Estimated by a model fitted to DFT

Formula; Functional; Remark; Work of separation [J/m²]
I41/amd Sn(101) on P63mc ZnO(0001)B; ML-r2SCAN+rVV10; this method failed a lab check: work of separation; 1.56
HoHg(100) (Pm-3m) covered by LaPb3(100) (Pm-3m); ML-r2SCAN+rVV10; -; 2.12
GaAs(110) (F-43m) covered by Pt2Si3(0001) (P63/mmc); ML-r2SCAN+rVV10; this method failed a lab check: work of separation; 1.18
Nb(110) (Im-3m) covered by Ti(10-10) (P63/mmc); ML-r2SCAN+rVV10; -; 4.24